amorphous Ni75Ti25 oxynitride with 12% N
functional: ML-r²SCAN
remark: a learned potential made the glass
DC dielectric constant: 17

amorphous Zr50Sr29Rh21 oxide
functional: ML-r²SCAN
remark: a learned potential made the glass
DC dielectric constant: 18

a-Al–Si–La–O–N (24.3 at.% Al, 9.4 at.% Si, 8.9 at.% La, 35 at.% O and 22.4 at.% N)
functional: ML-r²SCAN
remark: a learned potential made the glass
DC dielectric constant: 13

amorphous Al52W20Ge19B9 oxide
functional: ML-r²SCAN
remark: a learned potential made the glass
DC dielectric constant: 8

a-Sr₁₄.₇Hf₁₃.₂Nb₈.₈O₆₃.₂
functional: ML-r²SCAN
remark: a learned potential made the glass
DC dielectric constant: 16

amorphous W52Y30Ti18 oxide
functional: ML-r²SCAN
remark: a learned potential made the glass
DC dielectric constant: 14

a-GeTeSe (atomic ratio Ge:Te:Se = 32:50:18)
functional: ML-r²SCAN
remark: a learned potential made the glass
DC dielectric constant: 20

a-Zn₃₀.₄Al₁₅.₇O₅₃.₉
functional: ML-r²SCAN
remark: a learned potential made the glass
DC dielectric constant: 11